ML estimates for known or invented materials.

Calculations on the nickel(001)/scheelite-type YLF(101) interface with ML-r²SCAN+rVV10 (remark: this method failed a lab check) yield a separation work of 0.6 J/m².
With ML-r²SCAN with HSE06 band edges, we obtain for a film of Cr3Ge on gallium phosphide (100) (remark: this method failed a lab check) an electron injection barrier of 1.2 eV.